Surrogate-model predictions

surrogate HSE06 gives a Si_Hf substitution beside manganese on the hafnium site in monoclinic HfO2 (remark: shallow levels aren't counted) a transition level above valence band (+3/+2) of 0.34 eV.